Machine-learning estimates, not calculations

estimated DFT-r2SCAN gives interstitial P (P_i) diffusion in rock-salt MgO in Fm-3m (charge state +1) a migration barrier of 1.31 eV. ML-estimated DFT-HSE06 gives interstitial Ge (Ge_i) diffusion in zinc-blende ZnS in F-43m (charge state +4) a migration barrier of 1.89 eV.